Machine-learning estimates for possibly hypothetical materials (not first-principles results).

Calculations on Au13Zn3 in P4mm with ML-r2SCAN yield an atomisation energy per atom of 3.12 eV atom⁻¹.

Calculations on MnAgBiF6 in P42nm with ML-r²SCAN shifted to the HSE06 gap yield a photon energy at which the direct absorption coefficient reaches 1 μm⁻¹ of 4.56 eV.